Approximate values: calculated results with some random noise added.

For a defect pair of a nitrogen-for-oxygen substitution and a scandium-for-zirconium substitution in monoclinic ZrO2 (P21/c), the approximate r2SCAN meta-GGA lowest energy found at a separation of 4.47 Å relative to the nearest-neighbor pair (charge state -2) is about -0.08 eV.
In the case of a defect pair of a phosphorus-for-nitrogen substitution and a sulfur-for-nitrogen substitution in wurtzite GaN (P63mc), the lowest energy found at a separation of 4.5 Å relative to the nearest-neighbor pair (charge state +1) from approximate r2SCAN meta-GGA is about -0.12 eV.
Note on a defect pair of a sulfur-for-nitrogen substitution and the aluminum vacancy in w-AlN (remark: S_N–v_Al can rearrange into a lower defect): lowest energy found at a separation of 4.37 Å relative to the nearest-neighbor pair (charge state -2) with approximate r2SCAN meta-GGA is about 1.67 eV.
The approximate r2SCAN meta-GGA functional places the lowest energy found at a separation of 5.02 Å relative to the nearest-neighbor pair (charge state +3) for a defect pair of a tantalum-for-zirconium substitution and the oxygen vacancy in monoclinic ZrO2 at about -0.1 eV.
Approximate r2SCAN meta-GGA puts the lowest energy found at a separation of 4.91 Å relative to the nearest-neighbor pair (charge state +1) for a defect pair of an aluminum-for-zirconium substitution and the oxygen vacancy in monoclinic ZrO2 (P21/c) at about 0.9 eV.
The predicted lowest energy found at a separation of 3.89 Å relative to the nearest-neighbor pair (charge state -2) for C on N's site next to N on O's site in Si2N2O (Cmc21), using approximate r2SCAN meta-GGA, is about -0.01 eV.
According to approximate r2SCAN meta-GGA, the lowest energy found at a separation of 4.9 Å relative to the nearest-neighbor pair (charge state +1) for a defect pair of a carbon-for-phosphorus substitution and antisite phosphorus on the indium sublattice in zinc-blende InP (F-43m) equals 0.50 eV.
The approximate r2SCAN meta-GGA number for the lowest energy found at a separation of 4.92 Å relative to the nearest-neighbor pair (charge state -4) of C on O's site next to Ca on Hf's site in monoclinic HfO2 (P21/c) is about -1.0 eV.
Approximate r2SCAN meta-GGA lowest energy found at a separation of 4.78 Å relative to the nearest-neighbor pair (charge state +2) for a defect pair of a fluorine-for-oxygen substitution and a hafnium-for-indium substitution in c-In2O3: -0.29 eV.
The approximate r2SCAN meta-GGA number for the lowest energy found at a separation of 4.54 Å relative to the nearest-neighbor pair (charge state -2) of As on N's site next to Li on Ga's site in wurtzite GaN (P63mc) (remark: As_N–Li_Ga can rearrange into a lower defect) is about 0.39 eV.
